Learned estimates of DFT results (not simulated directly)

1. CaGaPr3O7 (Cmme): ML-r2SCAN meta-GGA mh 1.99 mₑ
2. Zn₁₅SnS₁₆ (I-43m): ML-HSE06 with spin-orbit coupling where it matters, averaged at 300 K, over all directions ⟨mh*⟩ (HSE06) 1.16 mₑ
3. K₂TeF₂Cl₄ (Pnma): ML-r2SCAN+rVV10 mh 3.20 mₑ
4. Ti₃Sn₂TeO₁₂ (P-1): ML-r2SCAN meta-GGA mh 2.98 mₑ
5. CaGa4S7 (Pmn21): ML-r2SCAN meta-GGA mh 2.17 mₑ
6. Li₄IBr₂Cl (Immm): ML-r2SCAN+rVV10 mh 1.30 mₑ
7. Rb12Zn17SnS24 (C2): ML-r2SCAN meta-GGA mh 4.5 mₑ
8. Ra₂OsO₆ (Fm-3m): ML-r2SCAN meta-GGA mh 4.6 mₑ
9. K2Tl2AsPdS2Br9 (I4/mmm): ML-r2SCAN+rVV10 mh 0.90 mₑ
10. Rb3Na2AuAs2 (R-3m): ML-r2SCAN+rVV10 mh 1.57 mₑ
11. RaTi₃Zn₂O₉ (R3c): ML-r2SCAN meta-GGA mh 2.87 mₑ
12. Bi2Pd2O7 (Fd-3m): ML-r2SCAN meta-GGA mh 2.24 mₑ
13. InS₃Cl (P-1): ML-r2SCAN+rVV10 mh 1.68 mₑ
14. Mn₅As₃PtO₁₈ (P321): ML-r2SCAN+U mh 5.7 mₑ
15. HfUTeIrO₈ (C2/c): ML-r2SCAN+U mh 4.6 mₑ
16. CuPbF₆ (I4/mmm): ML-r2SCAN meta-GGA mh 1.52 mₑ
17. K₂Ca(TeO₃)₂ (R-3m): ML-r2SCAN meta-GGA mh 5.5 mₑ
18. Au₃SbO₄Cl₄ (Pmm2): ML-r2SCAN meta-GGA mh 1.75 mₑ
19. AgMnP₂O₇ (P2₁/c): ML-r2SCAN+U mh 7.2 mₑ
20. C₆H₁₂CaMnO₁₂ (C2/c): ML-r2SCAN+rVV10 mh 21.2 mₑ
21. K₃PaPu₂N₆ (P1): ML-r2SCAN meta-GGA mh 3.3 mₑ
22. KRbNdLuS₄ (Ima2): ML-r2SCAN+rVV10 mh 1.02 mₑ
23. CsAgSi₂O₅ (Pna2₁): ML-r2SCAN meta-GGA mh 12.1 mₑ
24. Li₂CrCoSi₂O₈ (Pnma): ML-r2SCAN+U mh 8.8 mₑ
25. TlPaWO₆ (Imma): ML-r2SCAN meta-GGA mh 2.57 mₑ
26. Hf₅ZnAs₃H₄N₃O (P-1): ML-r2SCAN+rVV10 mh 0.56 mₑ
27. Li₂Ca₃PdC₄N₆ (P2₁): ML-r2SCAN meta-GGA mh 2.04 mₑ
28. Sr3Te2Se (P-3m1): ML-r2SCAN+rVV10 mh 0.68 mₑ
29. LaCrO3 (Pm-3m): ML-r2SCAN+U mh 3.4 mₑ
30. LiHSe (P6₃/mmc): ML-r2SCAN meta-GGA mh 0.85 mₑ
31. Ba₂BiTaS₆ (P2₁): ML-r2SCAN+rVV10 mh 1.00 mₑ
32. Ca₅Al₂As₆ (Pnma): ML-r2SCAN+rVV10 mh 0.55 mₑ